AmAl2TlO6 in P63mc by ML-r²SCAN -> estimated E_gap 0.22 eV